Predictions of a model fitted to DFT (not calculations).

According to ML-r2SCAN+rVV10, an Au(101̄7) slab [R3̄m, #166] has a vacuum work function of 5.2 eV.

At the ML model of a dielectric-dependent hybrid + SOC level, a LaSc₀.₅Y₀.₅O₃/Sr₀.₅Pb₀.₅SnO₃ heterostructure on a (001) SrTiO₃ substrate (remark: this method failed a lab check) shows an E_v(LaSc₀.₅Y₀.₅O₃) - E_v(Sr₀.₅Pb₀.₅SnO₃) of -0.5 eV.

According to ML-r²SCAN, crystalline HfCd on amorphous ZrO2 with 2 O/nm² between them (remark: a learned potential made the glass; this method failed a lab check) has a Φ_m,eff of 3.5 eV.

At the ML-r²SCAN level, Cu2BaO4 [I41/a] shows an elastic shear modulus of 34 GPa.

According to ML-r²SCAN, Zr₃₅Ta₃₅Ni₃₀ glass (remark: a learned potential made the glass) has a formation energy relative to the pure elements of -0.1 eV atom⁻¹.

According to an ML model of a learned potential, amorphous Te₃₇Ga₁₉S₁₇As₁₆Si₁₁ has a density of 4.4 g/cm3.

According to ML-r2SCAN with HSE06's shift, amorphous ZrO₂-SiO₂ (45 mol% SiO₂, balance ZrO₂) (remark: a learned potential made the glass; this method failed a lab check) has an estimated Tauc optical gap of 5.5 eV.

At the ML-r²SCAN level, CsRbCr2O6F2 [I-4] shows a formation energy from the elements of -2.2 eV atom⁻¹.

At the ML-r²SCAN level, a HfV₃Ir₁₂W₁₀O(103) slab [Imma, #74] shows a vacuum work function of 4.6 eV.

At the ML-r2SCAN with HSE06's shift level, amorphous Te₅₇Ti₂₂In₂₁ (remark: a learned potential made the glass; this method failed a lab check) shows an estimated Tauc optical gap of 1.0 eV.

According to ML-r²SCAN, the Cu–Ni antisite pair in LaCuNi [P6̄2m, #189] (charge: 0) has a site-exchange energy for two neighboring atoms of 0.1 eV.

At the ML-r²SCAN level, CuZr₂N₃ [R3m, #160] shows an ε(0) of 41.